Predictions of a model fitted to DFT (not first-principles results)

ML-r2SCAN+rVV10 on a learned potential's paths run on Sr3Mg4Cu12SnS15 in I-4m2, S migration by the vacancy mechanism, charge: -2, path: the easiest finished: migration barrier = 0.8 eV
ML-HSE06 on a learned potential's paths run on Sr3Os2O7 in I4/mmm, Sr migration by the interstitial mechanism, charge: 2, path: the easiest finished: migration barrier = 1.4 eV